Machine-learning estimates, not calculations

Calculations on the Cr_i-H_i associate in IGZO (InGaZnO4) [P2/m] (alloy in an ordered configuration) with ML-estimated DFT-HSE06 yield a binding energy of the complex ((Cr_i–H_i)⁴⁺ formed from Cr_i³⁺ + H_i⁺, positive if bound) of -0.83 eV.
With ML-estimated DFT-HSE06, we obtain for the Si_In-F_i associate in CuAu-I ordered InGaAs2 (alloy in an ordered configuration) a binding energy of the complex (neutral defects, positive if bound) of 1.03 eV.
With surrogate DFT-HSE06, we obtain for the H_i-K_i associate in cubic yttrium(III) oxide [Ia-3] (remark: shallow levels aren't counted) a transition level (2+/0) above E_v of 3.17 eV.
Calculations on B migration by the interstitial mechanism in GeO2 [P42/mnm] (rutile, charge +3) with ML-DFT-r2SCAN yield a migration barrier of 0.9 eV.
Calculations on diffusion of As-site Se via As vacancies in aluminum arsenide (AlAs) (q = 0) with ML-predicted DFT-HSE06 yield a migration barrier of 2.7 eV.
With ML-estimated DFT-HSE06, we obtain for a complex of a Mn-for-Hf substitution and vanadium at an interstitial site in monoclinic hafnium dioxide [P21/c] a binding energy of the complex ((Mn_Hf–vanadium_i)⁻ formed from Mn_Hf²⁻ + vanadium_i⁺, positive if bound) of 1.58 eV.
With estimated DFT-HSE06, we obtain for the C_O-Mo_Ga associate in beta-gallia a binding energy of the complex ((C_O–Mo_Ga)³⁺ formed from C_O²⁺ + Mo_Ga⁺, positive if bound) of -0.03 eV.
Calculations on the Cl_O-Cr_i associate in m-zirconium oxide with ML-estimated DFT-HSE06 (remark: shallow levels aren't counted) yield a double donor level (2+/+) above E_v of 3.62 eV.